CdNb4Fe5Sb5 (space group I4/mmm) was studied in ML-r2SCAN, where its formation enthalpy equals -0.1 eV atom⁻¹.
Within ML-r2SCAN, the (110) face of NbNi4P16 (space group C2/c) is found to have a work function of 5.1 eV.
Within ML-r2SCAN+rVV10 with HSE06 band edges, C2/m TiO (20-1)/R3m GeTe (11-20) (remark: this method failed a lab check) is found to have an n-type Schottky barrier height of 0.5 eV.
Within ML-HSE06 + spin-orbit coupling, a Zn0.0625Mg0.9375S0.0625Se0.9375/Hg0.3125Mg0.6875S0.875Te0.125 heterostructure, coherently strained to (001)-oriented Zn0.125Cd0.875S (remark: this method failed a lab check) is found to have a conduction band offset (second layer relative to the first layer) of -0.9 eV.
La2Sc4Pt6Au3 (space group Pcca) was studied in ML-r2SCAN, where its plasma frequency ω_p equals 2.9 eV.
Fm-3m Cu(100) on I41/a SrWO4(101) was studied in ML-r2SCAN+rVV10 with HSE06 band edges (remark: this method failed a lab check), where its n-type Schottky barrier height equals 2.0 eV.
Within ML-r2SCAN+rVV10, B2O3–Al2O3–SiO2 glass (60.2 mol% B2O3, 16.8 mol% Al2O3, 23 mol% SiO2) (remark: a learned potential made the glass) is found to have a mass per unit volume of 2.0 g/cm^3.
Na4AgSb2Te2Se6 (space group P4/mmm) was studied in ML-r2SCAN, where its K_0 equals 36 GPa.
CaMg7Al5 (space group Imm2) was studied in ML-r2SCAN, where its K_0 equals 51 GPa.
Within ML-HSE06, strontium magnesium tantalate (Sr3MgTa2O9) (space group P-3m1) is found to have a high-frequency dielectric constant ε_∞ of 3.9.
Within ML-r2SCAN, the (011) surface of CaB3O4(OH)3 (space group P21/c) is found to have a γ_surf of 0.6 J/m^2.
Within ML-r2SCAN+rVV10 with HSE06 band edges, P6422 TaSi2(10-10) on R-3 Ba2BiSbO6(11-20) (remark: this method failed a lab check) is found to have an n-type Schottky barrier height of 0.8 eV.
Within ML-r2SCAN+U, MgFeSiO4 (space group R-3) is found to have an estimated band-gap energy of 3.1 eV.
LiBi3Te5As2 (space group P21) was studied in ML-HSE06, where its estimated band-gap energy equals 0.8 eV.
Ba as a dilute alloying solute in aluminum (Al) (space group Fm-3m) was studied in ML-r2SCAN, where its enthalpy of dissolution of the solute from its elemental form equals 3.2 eV.
Within ML-r2SCAN+rVV10, amorphous Sb30As16Se50Te4 (remark: a learned potential made the glass) is found to have a Young's modulus E of 19 GPa.
Within ML-r2SCAN+rVV10, Zn3ZrS5 (space group Pnma) is found to have a hole mass of 1.0 mₑ.
The (101) surface of VCrC (space group P21212) was studied in ML-r2SCAN, where its work function equals 3.7 eV.
(Ba,Lu)O_x-inserted amorphous SiO2/HfO2 (inserted cations: 50% Ba, 50% Lu) was studied in ML-r2SCAN (remark: a learned potential made the glass; this method failed a lab check; the HfO2 is largely crystalline), where its shift in threshold voltage equals -0.87 V.
Within ML-r2SCAN, Rh5Bi2Ta (space group P4/nmm) is found to have a formation enthalpy of -0.3 eV atom⁻¹.
AlVMoO4 (space group P42/mmc) (at T = 300 K) was studied in ML-r2SCAN+U, where its lattice thermal conductivity κ_l in the absence of isotopic disorder equals 29 W/(m·K).
the a-Ba0.7P0.3O1.45/Ge insulator-semiconductor interface was studied in ML-r2SCAN with hybrid band edges (remark: a learned potential made the glass; this method failed a lab check), where its conduction-band offset ΔE_c (insulator relative to the semiconductor) equals 2.9 eV.
The (20-1) face of BaNbO2N (space group P21) (from the bulk band edges) was studied in ML-r2SCAN+rVV10, where its ionization potential equals 4.7 eV.
Within ML-r2SCAN, Sr2BiNbO6 (space group P4mm) is found to have a static dielectric constant κ of 35.